We used a machine-learned model to estimate what the named method would give for every value below; these are not calculations or measurements. Some random noise has been added.

When the Sr_Be substitutional defect immediately neighbouring a single Te atom replacing O in BeO (P63mc) is treated with surrogate HSE06, the binding energy (energy released when two neutral defects form a neutral pair) is -0.47 eV.
Evaluating the binding energy (separated minus paired, all defects neutral) for a defect pair in HfSiO4 (I41/amd) with a single O vacancy next to Te occupying one O site with surrogate HSE06 gives 0.9 eV.
This section concerns Ba substituting for Hf as a nearest neighbour of one S atom in place of a host O atom in monoclinic HfO2, whose pairing energy (isolated neutral defects minus neutral pair, positive if bound) in surrogate HSE06 is about 0.58 eV.
The surrogate HSE06 number for the complex binding energy (sum of the two neutral formation energies minus that of the neutral pair) of a pair of adjacent defects in polar orthorhombic HfO2 comprising interstitial Pd and C on the O sublattice is 3.9 eV.
The predicted defect binding energy (pair and separate parts all uncharged, positive means bound) for a single Mo atom replacing B and Bi occupying one B site in adjacent positions in the BN (F-43m) lattice, using surrogate HSE06, is about 0.3 eV.
Estimated pair dissociation energy (energy needed to split the neutral pair into isolated neutral defects) for the nearest-neighbour configuration of substitutional Re on the Si site and a vacancy left by a missing Zr atom in zircon, ZrSiO4 (surrogate HSE06): 5.2 eV.
The surrogate HSE06 number for the pair binding energy (neutral charge states, negative if unbound) of a complex of a single O interstitial and N at a site normally held by O at nearest-neighbour separation in crystalline InGaZnO4, with Ga and Zn ordered in rows is 0.9 eV.
The pair stabilization energy (energy saved by combining two neutral defects into a neutral complex) that surrogate HSE06 assigns to the first-neighbour pair formed by the Mo interstitial and the Fe_i defect in TiO2 (I41/amd) is 0.23 eV.
The surrogate HSE06 binding energy (neutral pair relative to its separate neutral parts, positive if bound) for an extra O atom between lattice sites adjacent to one H atom in place of a host O atom in GeO2 (P42/mnm) is about 5.5 eV.
Method: surrogate HSE06; property: defect-pair binding energy (all species neutral, positive for attraction); structure: a pair of adjacent defects in GaN comprising a single Sb atom replacing N and vanadium substituting for Ga; value: 0.6 eV.
In the surrogate HSE06 description of the nearest-neighbour configuration of a vacancy left by a missing O atom and an interstitial vanadium atom in orthorhombic Si2N2O, the binding energy (neutral pair relative to its separate neutral parts, positive if bound) is 3.0 eV.
Surrogate HSE06 puts the defect-pair binding energy for a single N interstitial in the first coordination shell of one Zn atom in an interstitial position in anatase TiO2 (remark: all defects neutral) at 3.04 eV.
The short answer is that the surrogate HSE06 neutral binding energy (referenced to the two isolated neutral defects, positive if pairing is favoured) for the Sc_B substitutional defect and a vacant N site in adjacent positions in the cubic BN lattice is about 3.7 eV.
